# A fitted model's guesses (not calculations)

Nb on Ti's site in Ca2ZrTiSi2O10 [P-1] was studied in ML-HSE (remark: further charges may be stable), where its (+/0) thermodynamic transition level above the valence band edge equals 3.94 eV.

Within ML-r²SCAN with HSE06 band edges, Cl on S's site in SiS2 [Pbcn] (remark: further charges may be stable) is found to have a (+/0) thermodynamic transition level above the valence band edge of 2.41 eV.

The Si self-interstitial in HfPtSi [No. 216] was studied in ML-r²SCAN+rVV10 with HSE06 band edges (remark: further charges may be stable), where its (+/0) thermodynamic transition level above the valence band edge equals 1.05 eV.

Pr on the Mo site in CsMo2O8Pr [No. 60] was studied in ML-r²SCAN with HSE06 band edges (remark: further charges may be stable; 4f levels left out), where its (+/0) thermodynamic transition level above the valence band edge equals 2.14 eV.

Within ML-HSE, an I-site vacancy in HIOSr [No. 62] (remark: further charges may be stable) is found to have a (+/0) thermodynamic transition level above the valence band edge of 4.07 eV.

Mn at the Ta position in ordered LiTa0.25Nb0.75O3 [No. 146] was studied in ML-DD-RSH-CAM (remark: further charges may be stable), where its (+/0) thermodynamic transition level above the valence band edge equals 1.29 eV.

Cl on O's site in HoB3O6 [R-3] was studied in ML-HSE (remark: further charges may be stable; 4f levels left out), where its (+/0) thermodynamic transition level above the valence band edge equals 5.01 eV.

Within ML-r²SCAN with HSE06 band edges, Pr on Na's site in Na2Te [Fm-3m] (remark: further charges may be stable; 4f levels left out) is found to have a (+/0) thermodynamic transition level above the valence band edge of 2.73 eV.

Ta vacancy in Cu3TaSe4 [P-43m] was studied in ML-HSE (remark: further charges may be stable), where its (+/0) thermodynamic transition level above the valence band edge equals 0.28 eV.

Within ML-HSE, Y on Ba's site in BaCa5Te6 [C2/m] (remark: further charges may be stable) is found to have a (+/0) thermodynamic transition level above the valence band edge of 2.24 eV.

Within ML-r²SCAN with HSE06 band edges, F at the O position in C26H36N4O8Zn [No. 2] (remark: further charges may be stable) is found to have a (+/0) thermodynamic transition level above the valence band edge of 2.37 eV.

Vanadium at the Zn position in ordered Mg0.4Zn0.6Se0.2S0.8 [No. 119] was studied in ML-DD-RSH-CAM (remark: further charges may be stable), where its (+/0) thermodynamic transition level above the valence band edge equals 2.09 eV.

Within ML-r²SCAN with HSE06 band edges, Ni at the Ta position in Ag7S6Ta [No. 7] (remark: further charges may be stable) is found to have a (+/0) thermodynamic transition level above the valence band edge of 0.36 eV.

An O-site vacancy in CaFe2O4-type BaLa2O4 was studied in ML-r²SCAN with HSE06 band edges (remark: further charges may be stable), where its (+/0) thermodynamic transition level above the valence band edge equals 4.25 eV.

Br on Se's site in PbAu7Se14S2 [Pmna] was studied in ML-HSE (remark: further charges may be stable), where its (+/0) thermodynamic transition level above the valence band edge equals 0.47 eV.

Within ML-HSE, S vacancy in ScPSe3S [P-1] (remark: further charges may be stable) is found to have a (+/0) thermodynamic transition level above the valence band edge of 0.56 eV.

Se at the As position in AsLiSiTe [No. 29] was studied in ML-HSE (remark: further charges may be stable), where its (+/0) thermodynamic transition level above the valence band edge equals 1.40 eV.

Within ML-HSE, I on S's site in MgHg3S4 [P-43m] (remark: further charges may be stable) is found to have a (+/0) thermodynamic transition level above the valence band edge of 1.37 eV.

Interstitial Cr in Na3InCr2S6 [C2/m] was studied in ML-HSE (remark: further charges may be stable), where its (+/0) thermodynamic transition level above the valence band edge equals 2.09 eV.

Within ML-r²SCAN with HSE06 band edges, Cl at the S position in S2Sn [No. 122] (remark: further charges may be stable) is found to have a (+/0) thermodynamic transition level above the valence band edge of 1.96 eV.

The O self-interstitial in Al2GeMgO6 [No. 146] was studied in ML-r²SCAN with HSE06 band edges (remark: further charges may be stable), where its (+/0) thermodynamic transition level above the valence band edge equals 1.34 eV.

Interstitial Zr in InF3 [R-3c] was studied in ML-DD-RSH-CAM (remark: further charges may be stable), where its (+/0) thermodynamic transition level above the valence band edge equals 8.17 eV.

Within ML-HSE, vanadium at the Cd position in AgCdCuGeSe4 [No. 82] (remark: further charges may be stable) is found to have a (+/0) thermodynamic transition level above the valence band edge of 0.52 eV.

Within ML-HSE, Al at the Mg position in Cu2GeMgTe4 [No. 121] (remark: further charges may be stable) is found to have a (+/0) thermodynamic transition level above the valence band edge of 0.89 eV.